Machine-learning estimates, not calculations

## PdCu3(110) (Pm-3m)/Cr2O3(01-12) (R-3c) junction
estimated r2SCAN+rVV10 results
remark: this method failed a lab check: work of separation
work of separation: 1.8 J/m²

## MoO2(101) (P42/mnm)/ZnS(110) (F-43m) junction
estimated r2SCAN+rVV10 results
remark: this method failed a lab check: work of separation
work of separation: 0.73 J/m²

## GaGeTe(0001) (R-3m)/K2Pt(111) (Fm-3m) junction
estimated r2SCAN+rVV10 results
work of separation: 0.27 J/m²

## Pt3Si(110) (C2/m)/MgF2(101) (P42/mnm) junction
estimated r2SCAN+rVV10 results
remark: this method failed a lab check: work of separation
work of separation: 0.62 J/m²